| formula | symmetry | system | functional | remark | result |
|---|---|---|---|---|---|
| Ca₅DyZn₅Ag | #187 | - | ML-DFT (r2SCAN) | - | bulk modulus K 39 GPa |
| SrPd₂ | #63 | (0 1 0) slab | an ML model of the study of adsorption in HSE06 (starting from r²SCAN's structures) | - | HSE06-calculated chlorine adsorption energy ΔE_Cl -2.3 eV |
| Ba2Zn3InAl4 | P-4m2 | (114) surface | an ML model of the study of adsorption in HSE06+D4 (starting from r²SCAN's structures) | - | adsorption energy of fluorine from HSE06 with the D4 dispersion correction -2.2 eV |
| Ti₂ZnCd₃Te₈ | #69 | - | ML-r²SCAN+rVV10 | - | ΔHf -0.5 eV per atom |
| TiP/AlN (101̄0) | - | - | ML-r²SCAN with HSE06 band edges | this method failed a lab check | n-type barrier height 2.5 eV |
| Li₂Hf₁₈Ag₄O₃₉ | #47 | interstitial O (Oᵢ), under the most favorable growth conditions for the defect | ML-r²SCAN with HSE06 band edges | further charges may be stable | defect formation enthalpy with the Fermi energy at midgap 0.4 eV |
| C₉H₁₀F₆O₅ | #4 | - | ML-r²SCAN+rVV10 | - | mh* 14 m_0 |
| Ag₀.₅Na₀.₅NbO₃/PbTiO₃ interface (substrate: NaSbO₃(001)) | - | - | an ML model of a dielectric-dependent hybrid + SOC | this method failed a lab check | electron barrier from Na₀.₅Ag₀.₅NbO₃ into PbTiO₃ 0.3 eV |
| thallium gallium ditelluride (TlGaTe₂) | #140 | - | ML-DFT (r2SCAN) | - | electronic contribution to the dielectric constant from r2SCAN 11 |
| CaMg2S3 | Immm | - | ML-DFT (r2SCAN) | - | effective mass of electrons 0.5 m_0 |
| RhBiF₆ | #2 | - | ML-DFT (r2SCAN) | - | mh* 5 m_0 |
| NaRhSe₂ | #164 | absolute temperature 300 K | ML-r²SCAN+rVV10 | - | kL (no isotope scattering) 8 W/mK |
| TaCr₂/GaAs (110) | - | - | ML-r²SCAN with HSE06 band edges | this method failed a lab check | n-type barrier height 0.5 eV |
| Ba₂Zr₇O₁₆ | #148 | Nb replacing Zr (NbZr) | ML-DD-RSH-CAM | further charges may be stable | ε(+/0) − Ev 4.9 eV |
| CaO (100) (Fm3̄m)/NaNO₃ (101̄4) (R3̄c) heterointerface | - | - | ML-r²SCAN+rVV10 with HSE06 band edges | - | hole barrier from CaO into NaNO₃ 2.6 eV |
| LaTiRh | P4/nmm | - | ML-DFT (PBEsol) | - | intrinsic resistivity at 300 K 58 micro-ohm cm |